Estimated by a model fitted to DFT

{"compound": "baddeleyite-type HfO₂", "system": "H interstitial paired with an Ag-for-Hf substitution", "method": "ML-estimated DFT-HSE06", "binding energy of the complex (positive = bound) for Fermi level at the host's own trapped hole's level [eV]": 0.12}